# Learned estimates of DFT results

We ran ML-hybrid DFT (HSE06) on orthorhombic CrVW2O8 [Cmmm] and found that its refractive index is 2.43. When triclinic C15H18N2O4 [P-1] is calculated with ML-DFT (r2SCAN), the refractive index is 1.69. We ran ML-hybrid DFT (HSE06) on triclinic Y2TaNb2O7F7 [P-1] and found that its refractive index is 1.82. We ran ML-hybrid DFT (HSE06) on Na3AsS3 [P213] and found that its refractive index is 2.03. When monoclinic Li2TaPS6 [C2/m] is calculated with ML-hybrid DFT (HSE06), the refractive index is 2.36. We ran ML-r2SCAN and r2SCAN+rVV10 on Ag2P2S6 [C2] and found that its refractive index is 2.45. When melilite-type Ba2MnGe2O7 is calculated with ML-hybrid DFT (HSE06), the refractive index is 1.73. We ran ML-hybrid DFT (HSE06) on BaW2O6 [R3] and found that its refractive index is 2.37. We ran ML-hybrid DFT (HSE06) on Ga3O4 [P-1] and found that its refractive index is 1.99. We ran ML-HSE06, on the structure from r2SCAN+U, of the electrons alone, at long wavelengths on orthorhombic Cd2MnTiO5 [Ima2] and found that its refractive index is 2.17. When monoclinic B2HfO5 [C2/c] is calculated with ML-hybrid DFT (HSE06), the refractive index is 1.77. We ran ML-r2SCAN+U+rVV10 and HSE06 on tetragonal Tl3MnBr5 [I4/mcm] and found that its refractive index is 2.12. We ran ML-hybrid DFT (HSE06) on orthorhombic KMnCl3 (potassium manganese chloride) [Pnma] and found that its refractive index is 1.70. When tetragonal MgMn3CoO5 [I4/mmm] is calculated with ML-hybrid DFT (HSE06), the refractive index is 2.10. When rhombohedral H20C18N6O7 [R3c] is calculated with ML-HSE06, of the electrons alone, at long wavelengths, the refractive index is 1.644. When tetragonal Ba3SrF8 [I4/mmm] is calculated with ML-hybrid DFT (HSE06), the refractive index is 1.481.